Surrogate-model predictions

ML-estimated HSE06 run on alpha-quartz SiO2, V_Si-Cu_i complex (remark: shallow levels aren't counted) finished: +1/0 thermodynamic level (from VBM) = 2.57 eV
ML-HSE06 run on monoclinic HfO2, nearest-neighbour configuration of the Cu-on-Hf substitution and one Na atom in place of a host Hf atom (remark: shallow levels aren't counted) finished: transition level above valence band (-5/-6) = 3.95 eV
ML-predicted HSE06 run on beta-Ga2O3 [C2/m], nearest-neighbor pair of a chlorine atom at an interstitial site and substitutional titanium on the gallium sublattice (remark: shallow levels aren't counted) finished: transition level above valence band (+1/0) = 3.01 eV